# ML estimates for possibly hypothetical materials

Mg2Si (Cmcm, orthorhombic), (021) slab
functional: ML-DFT-r2SCAN
work function: 3.29 eV

NaNb3O8 (sodium triniobate) (P2_1/c, monoclinic), interchange of one Na atom and one Nb atom, charge: 0
functional: ML-DFT-r2SCAN
energy to exchange two nearby atoms: 2.41 eV

CuH3O8Sc4 (P-6m2, hexagonal)
functional: ML-DFT-r2SCAN
electronic permittivity: 4.40

GaBP2 (P-4m2), neutral P vacancy, P-rich
functional: ML-DFT-r2SCAN
formation energy: 3.72 eV